Estimated by a model fitted to DFT

Formula  Theory  Remark  Result
NaBiO3 (0001)/Si (110)  ML-estimated r2SCAN+rVV10  -  work of separation (WoS) 2.86 J/m2
Mo (110)/HoRh (110)  ML-estimated r2SCAN+rVV10  -  work of separation (WoS) 3.54 J/m2
Pm-3m MgPd(110) on Pnnm RuSb2(110)  ML-estimated r2SCAN+rVV10  this method failed a lab check: work of separation  work of separation (WoS) 1.86 J/m2
MoC (10-10)/Hf2Te (001)  ML-estimated r2SCAN+rVV10  -  work of separation (WoS) 2.13 J/m2
Ba(110) on Ta2O5(100) (B-type pentoxide structure)  ML-estimated r2SCAN+rVV10  this method failed a lab check: a work of adhesion's change between two substrates  interfacial cleavage energy 1.27 J/m2
La2O2Te (101)/KAuO2 (011)  ML-estimated r2SCAN+rVV10  -  work of separation (WoS) 0.91 J/m2
Au (100)/RbTmO2 (0001)  ML-estimated r2SCAN+rVV10  this method failed a lab check: work of separation  work of separation (WoS) 0.54 J/m2
Cu (111)/MoP2 (021)  ML-estimated r2SCAN+rVV10  -  work of separation (WoS) 2.75 J/m2
Fm-3m Ag(111) on Fm-3m Cs2TeCl6(111)  ML-estimated r2SCAN+rVV10  this method failed a lab check: work of separation  work of separation (WoS) 0.35 J/m2
ferroelectric orthorhombic ZrO2 (100)/SnTe (100)  ML-estimated r2SCAN+rVV10  -  work of separation (WoS) 0.41 J/m2
Er2O2Se (01-11)/MgCl2 (0001)  ML-estimated r2SCAN+rVV10  -  work of separation (WoS) 0.23 J/m2
ScNi2 (100)/Cs2S3 (010)  ML-estimated r2SCAN+rVV10  this method failed a lab check: work of separation  work of separation (WoS) 1.67 J/m2
LaP (100)/Hf2N2S (0001)  ML-estimated r2SCAN+rVV10  -  work of separation (WoS) 1.04 J/m2
P4/mmm TiAl(110) on Fm-3m LiI(100)  ML-estimated r2SCAN+rVV10  this method failed a lab check: work of separation  work of separation (WoS) 0.39 J/m2
WSi2 (101)/Nb (111)  ML-estimated r2SCAN+rVV10  -  work of separation (WoS) 4.77 J/m2
Pt2Te3 (0001)/NiGe (011)  ML-estimated r2SCAN+rVV10  -  work of separation (WoS) 0.77 J/m2
Sb2Te (0001)/RbNdSe2 (0001)  ML-estimated r2SCAN+rVV10  this method failed a lab check: work of separation  work of separation (WoS) 0.29 J/m2
Hf5Te4 (110)/ZrSi2 (001)  ML-estimated r2SCAN+rVV10  -  work of separation (WoS) 1.96 J/m2
I4/m Nb5Se4(100) on P21/m MoTe2(001)  ML-estimated r2SCAN+rVV10  -  work of separation (WoS) 0.22 J/m2
Gd2O3 (110)/ZrSe3 (001)  ML-estimated r2SCAN+rVV10  -  work of separation (WoS) 1.04 J/m2
Cu (111)/BaMg2Bi2 (0001)  ML-estimated r2SCAN+rVV10  this method failed a lab check: work of separation  work of separation (WoS) 1.46 J/m2
VN (100)/ScB2 (11-20)  ML-estimated r2SCAN+rVV10  -  work of separation (WoS) 2.82 J/m2
TiSe2 (0001)/ZrB12 (110)  ML-estimated r2SCAN+rVV10  -  work of separation (WoS) 1.11 J/m2
Cmcm VB(001) on Pm-3m NbIr3(110)  ML-estimated r2SCAN+rVV10  -  work of separation (WoS) 6.31 J/m2